a-Ta12Ge41Te17S30 by ML-r²SCAN+D3 (remark: a learned potential made the glass) => formation energy -0.2 eV/atom
Si1−xGex (x = 0.90625)/MgS1−xSex (x = 0.5), strained to Si0.5Ge0.5 (001) by ML-HSE06 + spin-orbit coupling (remark: this method failed a lab check) => VBO (first layer − the second layer) 2.4 eV